# Values estimated by a neural network for known or invented materials (not first-principles results)

YF₃(010) on a cubic CdSe(111)A substrate | ML-r2SCAN+rVV10 with HSE06 band edges | hole barrier from YF₃ into CdSe: -5.23 eV
Pmc21 AlInN2(010) [wurtzite (10-10)] on P2/c MgWO4(110) | ML-r2SCAN+rVV10 with HSE06 band edges | hole barrier from AlInN₂ into MgWO₄: 2.36 eV
RbLuS₂(0001) on a Bi₂O₂Se(101) substrate | ML-r2SCAN+rVV10 with HSE06 band edges | hole barrier from RbLuS₂ into Bi₂O₂Se: 1.02 eV
ZnSiAs₂(110) on a CaSO₄(001) substrate | ML-r2SCAN+rVV10 with HSE06 band edges | hole barrier from ZnSiAs₂ into CaSO₄: 3.79 eV
Fm-3m GeTe(100) on F-43m ZnSe(110) | ML-r2SCAN+rVV10 with HSE06 band edges | hole barrier from GeTe into ZnSe: 1.45 eV
AgInS₂(101) on a SrHfO₃(001) substrate, lattice match 2 | ML-r2SCAN+rVV10 with HSE06 band edges | hole barrier from AgInS₂ into SrHfO₃: 1.97 eV
Fm-3m TmN(100) on R-3m Bi2GeTe4(0001) | ML-r2SCAN+rVV10 with HSE06 band edges (remark: 4f levels left out) | hole barrier from TmN into Bi₂GeTe₄: 0.56 eV
monoclinic ZrO₂(111̄) on a BaSe(100) substrate | ML-r2SCAN+rVV10 with HSE06 band edges | hole barrier from ZrO₂ into BaSe: -2.27 eV